At the ML-r2SCAN+rVV10 with HSE06 band edges level, the cubic Pb (111)/cubic CsPbCl3 (100) contact (remark: this method failed a lab check) shows an n-type barrier height of 0.4 eV. According to ML-r²SCAN, the (113) surface plane of Sc2Ti5Al13 (space group P4/mmm) has an E_surf of 1.6 J m-2. At the ML-r²SCAN level, the (100) surface of CrAlF6 (space group I4/mmm) shows an E_vac − E_VBM of 8.4 eV. According to ML-HSE06, BaCa4Te5 (space group I4/mmm) has an estimated E_gap of 2.1 eV. According to ML-r2SCAN+rVV10, amorphous Si35Ge21Se19Te25 (remark: a learned potential made the glass) has a mass density (ρ) of 4.2 g/cm^3. According to ML-r²SCAN, Sr2NbN3 (space group C2/c) has a static k value of 15. According to ML-r²SCAN, the (001) surface plane of Zr7Co2Zn2AlO2 (space group Imm2) has an E_surf of 1.8 J m-2. According to ML-r²SCAN, W and V on each other's sites in Ta2VIn3Ag3W5 (space group P4/mmm) (charge: 0) has an energy required to interchange two atoms on nearby lattice sites of 0.0 eV.